1. amorphous As0.07Sb0.33Te0.23S0.37: an ML model of a learned potential density (d) 4.77 g cm⁻³
2. amorphous Sb21Ge18Se42Te19: an ML model of a learned potential density (d) 4.96 g cm⁻³
3. amorphous titanium silicon oxynitride (Si/(Ti+Si) = 0.34, N/(N+O) = 0.27): an ML model of a learned potential density (d) 3.74 g cm⁻³
4. amorphous As56La44 oxynitride with 16% N: an ML model of a learned potential density (d) 5.16 g cm⁻³
5. amorphous Si0.75Ta0.25O2.12: an ML model of a learned potential density (d) 3.40 g cm⁻³
6. amorphous silicon aluminum titanium oxynitride (Al/(Si+Al+Ti) = 0.23, Ti/(Si+Al+Ti) = 0.13, N/(N+O) = 0.18): an ML model of a learned potential density (d) 2.61 g cm⁻³
7. amorphous La0.1Ge0.15Te0.75: an ML model of a learned potential density (d) 5.55 g cm⁻³
8. amorphous Si21Sb30Ge20Te18Se11: an ML model of a learned potential density (d) 4.93 g cm⁻³
9. amorphous Si84Gd13Ti3 oxide: an ML model of a learned potential density (d) 2.62 g cm⁻³
10. amorphous Ge0.26Sb0.07S0.67: an ML model of a learned potential density (d) 2.67 g cm⁻³
11. amorphous Ga0.19As0.29Te0.28S0.24: an ML model of a learned potential density (d) 4.55 g cm⁻³
12. amorphous Mg0.69Al0.21Si0.06Ti0.04O1.2: an ML model of a learned potential density (d) 2.94 g cm⁻³
13. amorphous Si81La15Al4 oxynitride with 19% N: an ML model of a learned potential density (d) 3.12 g cm⁻³
14. amorphous Ga0.04Ge0.33Si0.05Te0.12S0.46: an ML model of a learned potential density (d) 3.57 g cm⁻³
15. amorphous Ga0.14Ge0.46Te0.06Se0.34: an ML model of a learned potential density (d) 4.83 g cm⁻³
16. amorphous Mg0.5Al0.41Si0.09O1.3: an ML model of a learned potential density (d) 2.84 g cm⁻³